# Values estimated by a neural network

PtAuGe3 (space group C2/m) was studied in ML-r²SCAN, where its ħω_p (max) equals 5.54 eV.

HfMnSi5 (space group P4/mmm) was studied in ML-r²SCAN, where its ħω_p (max) equals 3.46 eV.

La3Rh2Ag2Si4 (space group Immm) was studied in ML-r²SCAN, where its ħω_p (max) equals 3.60 eV.

Hf5Mn5CuSn6Au (space group Cm) was studied in ML-r²SCAN, where its ħω_p (max) equals 2.69 eV.

Within ML-r²SCAN, Sc4Ga3Al (space group Pmm2) is found to have a ħω_p (max) of 4.03 eV.

Zr4InSb5P8 (space group C2/m) was studied in ML-r2SCAN+rVV10, where its ħω_p (max) equals 4.08 eV.

La3HfP4 (space group Cmmm) was studied in ML-r²SCAN, where its ħω_p (max) equals 3.73 eV.

Within ML-r²SCAN, Zr2TaC3 (space group Pnma) is found to have a ħω_p (max) of 5.34 eV.